| crystal | symmetry | system | method | remark | result |
|---|---|---|---|---|---|
| CuThSb2 | Pbcm | - | ML-optB86b-vdW | - | predicted band-gap energy 0.00 eV |
| TlBF4 | No. 35 | - | ML-r2SCAN meta-GGA | - | electronic contribution to the dielectric constant 2.36 |
| Ca6GaN5 | No. 193 | Fe_Ga, optimal growth conditions for forming the defect | ML-r2SCAN with HSE06 band edges | further charges may be stable | formation energy ΔEf with the Fermi level at the center of the bandgap -0.12 eV |
| YZn(110) (Pm-3m)/BaZrO3(100) (Pm-3m) Schottky contact | - | - | ML-r2SCAN+rVV10 with HSE06 band edges | this method failed a lab check | electron injection barrier 0.42 eV |
| MgTaCo4 | F-43m | (111) surface | ML-r2SCAN+rVV10 | - | work function 4.06 eV |
| monolayer Sb2Te3 on Pb(111) | - | - | ML-r2SCAN+rVV10 with HSE06 band edges | this method failed a lab check | electron injection barrier -0.25 eV |
| Rb3TcH8 | No. 121 | - | ML-r2SCAN meta-GGA | - | electron effective mass 1.42 m_0 |
| Eu/GaN(0001) | - | - | ML-r2SCAN meta-GGA | - | γ_int 0.13 J m⁻² |